Estimates, from a fitted model

Columns: ML-estimated polycrystalline shear modulus [GPa]; ML-estimated melting point [K]
Cr0.97Mo0.03C0.994 is 156 2309
PrAgW2O8 is 38.1 1421
Ti0.75Ca0.25B1.97 is 206 2883
MgCoV2S7 is 23.2 1132
Co0.63Rh0.37 is 97 1700
LuTa2.76Se0.24O9 is 83 1983
C5H6I2N2 is 5.5 517
Ia-3 Ho2Te3 is 23.7 1869
KSi18Ge14O40 is 32.7 1167
Ni0.88Cr0.12 is 91 1635
TaCeO is 61 2393
I4/mmm Sm2BaAl2O7 is 100 2040
Si0.9Al0.1Te1.984H0.019 is 9.9 816
CrGe2 is 85 1200
GdRh2CO2 is 57 1605
P6_3/mmc Hf3GeC2 is 126 2921
B4N is 210 2244
C2/c LiAl0.7Fe0.3Si2O6 is 67 1486
K3Ga2F9 is 21.2 994
titanium orthosilicate (TiSiO4) is 89 1677
CuAuSe is 15.5 1074
Pm-3m BaNaF3 is 31.1 1281
Ti3Al1.1C1.08N0.72 is 130 2394
I4/mcm Rh0.25Ge2.75 is 45.8 759